Machine-learning estimates, not calculations

| formula | method | remark | work of separation [J/m²] |
|---|---|---|---|
| P63/mmc NiAs(10-10) on Pm-3m PrMg(100) | estimated r2SCAN+rVV10 | - | 2.9 |
| cubic C(100)/rhombohedral SbI₃(101̄1) | estimated r2SCAN+rVV10 | - | 0.7 |
| P4/mmm TaRu(101) on I-43m Pd16S7(110) | estimated r2SCAN+rVV10 | - | 4 |
| C2/m NbTe2(20-1) on F-43m YNiBi(110) | estimated r2SCAN+rVV10 | this method failed a lab check: work of separation | 0.9 |
| trigonal Ti₂O(101̄0)/orthorhombic Hf₃AlN(001) | estimated r2SCAN+rVV10 | - | 3.8 |
| cubic CoSi(100)/cubic LiGa(111) | estimated r2SCAN+rVV10 | - | 1.7 |
| cubic HfN(100)/hexagonal WS₂(0001) | estimated r2SCAN+rVV10 | this method failed a lab check: work of separation | 1.1 |
| I4/mmm OsAl2(001) on P-6m2 GaSe(0001) | estimated r2SCAN+rVV10 | - | 0.6 |